Neural-network predictions for real and hypothetical materials (not first-principles results).

formula & symmetry & functional & reflectance at 650 nm [%] \\
\hline
Mn-Cr-Cu-Pd compound MnCrCu$_{3}$Pd$_{5}$ & Fm$\bar{3}$m & ML-DFT (r2SCAN) & 62.6 \\
Sr-Zn compound Sr$_{4}$Zn$_{3}$ & P6/mmm & ML-DFT (r2SCAN) & 70.4 \\
Ca3In4Al7 & I4/mmm & ML-DFT (r2SCAN) & 63.9 \\
Zr3CuZn8 & R3m & ML-DFT (r2SCAN) & 58.8 \\
LaCrPt3 & R-3c & ML-DFT (r2SCAN) & 54.3 \\
V$_{3}$Zn$_{4}$NiIr$_{2}$Ru$_{9}$ & C2/m & ML-DFT (r2SCAN) & 67.2 \\
Nb$_{3}$VAs$_{7}$ (niobium vanadium arsenide) & Pm & ML-DFT (r2SCAN) & 49.5 \\
Mg-Ru compound Mg$_{6}$Ru$_{5}$ & Immm & ML-DFT (r2SCAN) & 59.9 \\